Machine-learning estimates, not calculations

the PtSn(101̄0) [P6₃/mmc]/GeO₂(101) [P4₂/mnm] interface was studied in ML-predicted r²SCAN+rVV10 (remark: this method failed a lab check: work of separation), where its work of separation equals 0.86 J/m².
the ZnSe(100) [F4̄3m]/KAlF₄(001) [P4/mbm] interface was studied in ML-predicted r²SCAN+rVV10, where its work of separation equals 0.2 J/m².
Within ML-predicted r²SCAN+rVV10, the LaS(100) [Fm3̄m]/VTc(100) [Pm3̄m] interface is found to have a work of separation of 2.5 J/m².
P-6m2 WC(10-10) on P-3m1 Ba3MgNb2O9(01-11) was studied in ML-predicted r²SCAN+rVV10 (remark: this method failed a lab check: work of separation), where its work of separation equals 1.4 J/m².
the V₆Si₅(010) [Ibam]/Re(0001) [P6₃/mmc] interface was studied in ML-predicted r²SCAN+rVV10, where its work of separation equals 4.94 J/m².
Within ML-predicted r²SCAN+rVV10, R-3m PdCoO2(0001) on Fm-3m Cs2ZrCl6(110) (remark: this method failed a lab check: work of separation) is found to have a work of separation of 0.77 J/m².
the Ti(0001)/YB-ended YB₂(112̄1) interface was studied in ML-predicted r²SCAN+rVV10 (remark: this method has passed no lab check, and failed one on pairs that react), where its work of separation equals 4 J/m².
the YbHg(110) [Pm3̄m]/Nb₅Si₃(110) [I4/mcm] interface was studied in ML-predicted r²SCAN+rVV10, where its work of separation equals 2.66 J/m².
the NbB(010) [Cmcm]/Cr₂AlC(0001) [P6₃/mmc] interface was studied in ML-predicted r²SCAN+rVV10, where its work of separation equals 4.94 J/m².
the Pm(0001) [P6₃/mmc]/SrCaGe(001) [Pnma] interface was studied in ML-predicted r²SCAN+rVV10 (remark: this method failed a lab check: work of separation), where its work of separation equals 1.4 J/m².
Within ML-predicted r²SCAN+rVV10, the CoGa(111) [Pm3̄m]/Mo₃Ge(100) [Pm3̄n] interface is found to have a work of separation of 4.81 J/m².
the Co(110) [Fm3̄m]/Y₃Ge₄(001) [Cmcm] interface was studied in ML-predicted r²SCAN+rVV10, where its work of separation equals 2.89 J/m².
Within ML-predicted r²SCAN+rVV10, the CaCl₂(110) [Pnnm]/MoO₃(100) [Pnma] interface is found to have a work of separation of 0.34 J/m².
Within ML-predicted r²SCAN+rVV10, the ZnF₂(100) [P4₂/mnm]/Cu₂ZnSiS₄(010) [Pmn2₁] interface is found to have a work of separation of 0.37 J/m².
Within ML-predicted r²SCAN+rVV10, the TiO₂(100) [P4₂/mnm]/NaH(100) [Fm3̄m] interface is found to have a work of separation of 0.38 J/m².
Within ML-predicted r²SCAN+rVV10, the SrNb₄O₆(001) [P4/mmm]/PtSn(101̄0) [P6₃/mmc] interface is found to have a work of separation of 1.39 J/m².